1. monoclinic Al₂FeZnTe₆ (P2): ML-r²SCAN+rVV10 bulk modulus 31.5 GPa
2. Zn5GaNi (C2/c): ML-r2SCAN bulk modulus 96 GPa
3. orthorhombic RhSn₇Ni₇Cu₇Zn₂ (Amm2): ML-r2SCAN bulk modulus 139 GPa
4. tetragonal Ga₉Zn₇ScCa₁₂ (P4̄m2): ML-r2SCAN bulk modulus 43.6 GPa